According to ML-r²SCAN+rVV10 with HSE06 band edges, single-layer WSi2N4/Co(10-10) (remark: this method failed a lab check) has an electron barrier height of 0.54 eV.
At the ML model of a learned potential level, amorphous Sb38Ge25Si16S21 shows a mass density (ρ) of 4.48 g/cc.
According to ML-r2SCAN meta-GGA, TaPbGa (Fmm2) has an estimated band gap of 0.00 eV.
At the ML-r²SCAN with HSE06's shift level, amorphous Al55Mg27Zr18 oxide (remark: a learned potential made the glass; this method failed a lab check) shows an estimated Tauc-plot optical bandgap of 5.58 eV.
At the ML-r²SCAN+rVV10 level, SrGe3Te4 (Pm) shows a conduction-band effective mass of 0.262 mₑ.
According to ML-r2SCAN meta-GGA, a (110)-oriented Sr2Sn surface (Fm-3m) has a surface energy of 0.55 J/m2.
According to an ML model of the study of a defect (r²SCAN+rVV10, against HSE06's band edges), the nitrogen interstitial in BeGa14Te4As6Se9 (R3) (remark: further charges may be stable) has a formation energy of the defect with the Fermi level at mid-gap, under growth conditions that favour it of 3.27 eV.
At the ML-r²SCAN+rVV10 level, Cs3Te2S (Pc) shows an average LTC at 300 K excluding isotope scattering, from r2SCAN Boltzmann transport calculations of 0.314 W m-1 K-1.
According to ML-r²SCAN+rVV10, H5C9NOF3 (P312) has an effective mass of holes of 5.8 mₑ.
At the ML-r2SCAN meta-GGA level, MgTa4Ni (I4/mcm) shows a bulk modulus K of 162 GPa.
At the ML-r²SCAN+rVV10 with HSE06 band edges level, I on Te's site in AgZnInTe3 (Cm) (remark: further charges may be stable) shows a (-/0) thermodynamic transition level above the valence band edge of 1.06 eV.
At the ML-r2SCAN meta-GGA level, a (01-12)-oriented BCo3P4 surface (R3) shows a surface energy of 1.33 J/m2.
At the ML-r²SCAN+U level, PbZnMn(PO4)2 (P-1) (remark: without LO-TO splitting) shows a highest optical phonon frequency at Γ of 1120 cm-1.
At the ML-r2SCAN meta-GGA level, Cu2MgTiTe4 (I-42m) shows an estimated band gap of 0.69 eV.
At the ML-r2SCAN meta-GGA level, a neutral vacant cobalt site in Co5Cu3Al7Si (R3m) (Co-rich) shows a defect formation enthalpy ΔH_f of 0.30 eV.
At the ML-r²SCAN+rVV10 level, single-layer PdSe2/TaC(100) shows an unrelaxed interfacial cleavage energy of 1.49 J/m2.